ML-r2SCAN+rVV10 predicts that orthorhombic MgAlON in Pmn21 has a modulus of elasticity in shear of 81 GPa. ML-r2SCAN+U gives monoclinic GaSi2O4 in Cm a modulus of elasticity in shear of 27.7 GPa. ML-r²SCAN gives Sc4Co7Si6 in Im-3m a modulus of elasticity in shear of 116 GPa. ML-r²SCAN gives ZnLa2P3 in P-3m1 a modulus of elasticity in shear of 24.4 GPa.